Machine-learning estimates, not calculations

crystal; symmetry; system; method; remark; result
diamond cubic Si; Fd-3m; B on Si's site next to Pd on Si's site; surrogate hybrid DFT (HSE06); -; pairing energy (energy cost of separating the pair) for Fermi level at the conduction band minimum -0.19 eV
CuAu-I ordered GaInAs2; P-4m2, No. 115; Y_{In}-Sr_{In} associate, alloy in an ordered configuration; ML-hybrid DFT (HSE06); -; pairing energy (energy cost of separating the pair) for Sr_{In}′ + Y_{In}^{×} -> (Sr_{In}-Y_{In})′ -0.06 eV
zinc-blende InP; -; Ga_{P}-C_{P} associate; ML-hybrid DFT (HSE06); -; pairing energy (energy cost of separating the pair) for C_{P}′ + Ga_{P}′ -> (C_{P}-Ga_{P})′′ -0.02 eV
wurtzite GaN; P6_3mc, No. 186; W_{Ga}-Cl_{N} associate; ML-predicted hybrid DFT (HSE06); shallow levels aren't counted; (2+/+) defect level above the top of the valence band 2.81 eV
beta-Ga2O3; C2/m, No. 12; Ga_{O}-F_{O} associate; ML-predicted hybrid DFT (HSE06); -; pairing energy (energy cost of separating the pair) for F_{O}^{•} + Ga_{O}^{×} -> (F_{O}-Ga_{O})^{•} 0.37 eV
bixbyite In2O3; -; F_{i}-Na_{In} associate; ML-estimated hybrid DFT (HSE06); -; pairing energy (energy cost of separating the pair) for Na_{In}′ + F_{i}^{×} -> (Na_{In}-F_{i})′ 1.02 eV
cubic BAs; F-43m; Zn on B's site next to a vacancy of B; surrogate hybrid DFT (HSE06); -; pairing energy (energy cost of separating the pair) for Zn_{B}′ + V_{B}^{×} -> (Zn_{B}-V_{B})′ 0.57 eV
cubic GaSb; -; V_{Ga}-Mn_{Ga} associate; estimated hybrid DFT (HSE06); shallow levels aren't counted; (0/−) defect level above the top of the valence band 0.1 eV
molybdenite (MoS2); P6_3/mmc, No. 194; Te_{S}-Cl_{S} associate; ML-predicted hybrid DFT (HSE06); shallow levels aren't counted; (+/0) defect level above the top of the valence band 0.93 eV
4H-SiC; P63mc; As on Si's site next to interstitial Fe; surrogate hybrid DFT (HSE06); shallow levels aren't counted; (+/0) defect level above the top of the valence band 3.05 eV
baddeleyite-type HfO2; -; N_{i}-Sn_{Hf} associate; ML-hybrid DFT (HSE06); -; pairing energy (energy cost of separating the pair) for Sn_{Hf}^{×} + N_{i}′ -> (Sn_{Hf}-N_{i})′ 0.22 eV
diamond-cubic Ge; Fd-3m, No. 227; Na_{i}-K_{i} associate; estimated hybrid DFT (HSE06); shallow levels aren't counted; (2+/0) defect level above the top of the valence band 0.65 eV
HfSiO4; I41/amd; Ti migration by the interstitial mechanism, zircon-type, charge +3; ML-predicted DFT (r2SCAN); -; migration barrier 0.77 eV
B4 ZnO; -; N_{O}-C_{Zn} associate; ML-predicted hybrid DFT (HSE06); -; pairing energy (energy cost of separating the pair) for neutral defects 3.2 eV
cubic MgO; Fm-3m, No. 225; interstitial vanadium neighboring a native oxygen interstitial; ML-hybrid DFT (HSE06); -; pairing energy (energy cost of separating the pair) for O_{i}^{×} + vanadium_{i}^{•••} -> (O_{i}-vanadium_{i})^{•••} 0.4 eV
monoclinic ZnGaInO4; P2/m, No. 10; Sn_{In}-Ge_{Ga} associate, alloy in an ordered configuration; ML-hybrid DFT (HSE06); -; pairing energy (energy cost of separating the pair) for neutral defects -0.36 eV
3C-GaP; -; Ti_{Ga}-Be_{Ga} associate; ML-estimated hybrid DFT (HSE06); -; pairing energy (energy cost of separating the pair) for Be_{Ga}′ + Ti_{Ga}^{•} -> (Be_{Ga}-Ti_{Ga})^{×} 0.38 eV
CdTe; F-43m; Ge migration by the interstitial mechanism, zinc-blende, charge +2; surrogate hybrid DFT (HSE06); -; migration barrier 0.77 eV
zinc-blende ZnSe; F-43m, No. 216; Ni_{i}-Ba_{Zn} associate; surrogate hybrid DFT (HSE06); shallow levels aren't counted; (2+/+) defect level above the top of the valence band 0.5 eV
alpha-Al2O3; R-3c; F on O's site next to interstitial N; estimated hybrid DFT (HSE06); -; pairing energy (energy cost of separating the pair) for F_{O}^{•} + N_{i}^{•••} -> (F_{O}-N_{i})^{••••} -0.84 eV
m-ZrO2; -; interstitial vanadium neighboring interstitial fluorine; surrogate hybrid DFT (HSE06); -; pairing energy (energy cost of separating the pair) for neutral defects 3.27 eV
Si2N2O; Cmc21; interstitial C next to interstitial H; ML-hybrid DFT (HSE06); -; pairing energy (energy cost of separating the pair) for Fermi level in the middle of the gap 1.97 eV
cubic CoSi2; Fm-3m, No. 225; V_{Si}-mediated Re_{Si} diffusion, fluorite-type; surrogate DFT (r2SCAN); -; migration barrier 2.33 eV
α-quartz SiO2; P3_221, No. 154; Li_{i}-C_{O} associate; surrogate hybrid DFT (HSE06); -; pairing energy (energy cost of separating the pair) for C_{O}′ + Li_{i}^{•} -> (C_{O}-Li_{i})^{×} 1.79 eV